Estimates for ideal, clean interfaces

Q: What does estimated r2SCAN+rVV10 give for Mn5Si3-type pentatitanium trisilicide (0001)/trigonal Ge2As2Te5(0001) (remark: this method failed a lab check: work of separation)?
A: The separation work is 2.4 J/m^2.

Q: What does estimated r2SCAN+rVV10 give for Fm-3m TbAs(100) on Fm-3m Co(110)?
A: The separation work is 2.5 J/m^2.

Q: What does estimated r2SCAN+rVV10 give for the gallium(010)/V-terminated trivanadium silicide (001) (A15 structure) interface (remark: this method has passed no lab check, and failed one on pairs that react)?
A: The ideal work of separation (W_sep) is 3.5 J/m^2.

Task: estimate the estimated r2SCAN+rVV10 result for B2 TbZn(110)/rhombohedral nickel carbide (01-12).
Answer: separation work 3.7 J/m^2

Task: estimate the estimated r2SCAN+rVV10 result for cubic FeCo(110)/orthorhombic lanthanum scandate (100) (remark: this method failed a lab check: work of separation).
Answer: separation work 1.7 J/m^2

Q: What does estimated r2SCAN+rVV10 give for C2/m CuAl(10-1) on Fm-3m Ir2P(100)?
A: The separation work is 5.3 J/m^2.

Task: estimate the estimated r2SCAN+rVV10 result for trigonal SrZn2As2(0001)/cubic zinc telluride (111)B.
Answer: separation work 0.8 J/m^2

Task: estimate the estimated r2SCAN+rVV10 result for I4/mmm OsAl2(001) on P4/nmm NdOCl(001).
Answer: separation work 0.4 J/m^2

Q: What does estimated r2SCAN+rVV10 give for Al(001) on PtSi(111) (MnP structure) (remark: this method has passed no lab check, and failed one on pairs that react)?
A: The ideal work of separation (W_sep) is 2.6 J/m^2.

Q: What does estimated r2SCAN+rVV10 give for tetragonal tungsten disilicide (101)/tetragonal Ba2ZnN2(101) (remark: this method failed a lab check: work of separation)?
A: The separation work is 0.8 J/m^2.

Q: What does estimated r2SCAN+rVV10 give for I4/mmm NbGa3(112) on P-3m1 MgO2H2(0001) (remark: this method failed a lab check: work of separation)?
A: The separation work is 0.4 J/m^2.

Q: What does estimated r2SCAN+rVV10 give for 3C-Ag(110)/hexagonal lithium phosphide (10-10) (remark: this method failed a lab check: work of separation)?
A: The separation work is 1 J/m^2.

Task: estimate the estimated r2SCAN+rVV10 result for MgCu2-type HfMo2(100)/orthorhombic V2B3(010).
Answer: separation work 4.8 J/m^2

Task: estimate the estimated r2SCAN+rVV10 result for P63/mmc Re(10-11) on P63/mmc Cr2AlC(10-10).
Answer: separation work 3.3 J/m^2

Task: estimate the estimated r2SCAN+rVV10 result for Pm-3m YAg(111) on Pbcn FeAl3Si2(001).
Answer: separation work 3 J/m^2

Task: estimate the estimated r2SCAN+rVV10 result for hexagonal tantalum disilicide (10-10)/α-CaF2(111) (remark: this method failed a lab check: work of separation).
Answer: separation work 0.9 J/m^2

Q: What does estimated r2SCAN+rVV10 give for tetragonal diplatinum silicide (100)/tetragonal zirconium monosulfide (001)?
A: The separation work is 1.3 J/m^2.

Q: What does estimated r2SCAN+rVV10 give for the aluminum(001)/palladium monosilicide (111) (MnP structure) interface (remark: this method has passed no lab check, and failed one on pairs that react)?
A: The ideal work of separation (W_sep) is 2.4 J/m^2.

Task: estimate the estimated r2SCAN+rVV10 result for orthorhombic InGaN2(010) [wurtzite (10-10)]/hexagonal tungsten diselenide (0001).
Answer: separation work 0.6 J/m^2

Q: What does estimated r2SCAN+rVV10 give for orthorhombic molybdenum digermanide (101)/cubic argon(110) (remark: this method failed a lab check: work of separation)?
A: The separation work is 0.2 J/m^2.

Task: estimate the estimated r2SCAN+rVV10 result for hexagonal Pt2Ge(11-21)/413 MAX phase AlTi4N3(0001).
Answer: separation work 5 J/m^2

Q: What does estimated r2SCAN+rVV10 give for Pm-3m PdCu3(111) on Pm-3m TmTl(111)?
A: The separation work is 2.7 J/m^2.

Q: What does estimated r2SCAN+rVV10 give for tetragonal praseodymium oxybromide (001)/orthorhombic barium chloride (100)?
A: The separation work is 0.3 J/m^2.

Q: What does estimated r2SCAN+rVV10 give for hexagonal yttrium fluorosulfide (0001)/trigonal CaZn2As2(0001)?
A: The separation work is 0.8 J/m^2.

Task: estimate the estimated r2SCAN+rVV10 result for cubic LaZn(111)/cubic neodymium hexaboride (111).
Answer: separation work 2 J/m^2

Q: What does estimated r2SCAN+rVV10 give for MgCu2-type YNi2(100)/orthorhombic magnesium dititanate (110) (remark: this method failed a lab check: work of separation)?
A: The separation work is 2.5 J/m^2.

Q: What does estimated r2SCAN+rVV10 give for Pnma Ni2Ge(001) on P6/mmm HfB2(10-11)?
A: The separation work is 4.3 J/m^2.

Task: estimate the estimated r2SCAN+rVV10 result for P2/c GdTaO4(001) on R-3m NaN3(01-12).
Answer: separation work 0.8 J/m^2

Q: What does estimated r2SCAN+rVV10 give for cubic Sr3SnO(100)/trigonal Ho2O2Se(01-11) (remark: this method failed a lab check: work of separation)?
A: The separation work is 1.4 J/m^2.

Task: estimate the estimated r2SCAN+rVV10 result for M-LiTa3O8(110)/rhombohedral alumina(01-12).
Answer: separation work 1.1 J/m^2

Task: estimate the estimated r2SCAN+rVV10 result for fcc copper(100)/bcc cesium(100).
Answer: separation work 0.8 J/m^2

Q: What does estimated r2SCAN+rVV10 give for P-3m1 Ti2O(10-10) on P63mc Ru7B3(10-10)?
A: The separation work is 6.2 J/m^2.